Machine-learning estimates, not calculations

* cubic Fe (100)/orthorhombic Pd2B (101): ML-predicted r2SCAN+rVV10 work of separation 4.04 J m-2
* cubic GaP (110)/rhombohedral Sb2Te3 (0001): ML-predicted r2SCAN+rVV10 work of separation 0.28 J m-2